Estimated by a model fitted to DFT

Within ML-estimated HSE06, the first-neighbour pair formed by N at a site normally held by O and substitutional S on the O site in α-Al2O3 is found to have a complex binding energy, N_O(-1) + S_O(0) → N_O–S_O(-1) of 0.03 eV.
Within ML-HSE06, a nearest-neighbor pair of an O interstitial and substitutional N on the O sublattice in monoclinic ZrO2 (P21/c) is found to have a binding energy of the +6 complex of 0.9 eV.